# Values estimated by a neural network for possibly hypothetical materials (not calculations)

crystal	symmetry	functional	average LTC at room temperature excluding isotope scattering, from r2SCAN Boltzmann transport calculations [W/(m K)]
YSbO4	P21/c	ML-r²SCAN	6.2